Estimates from a network trained on simulations for real and hypothetical materials (not simulated directly):

trigonal Sc3FeO4 (P3, No. 143) was studied in ML-r²SCAN, where its states at Fermi level equals 0.119 per eV per atom.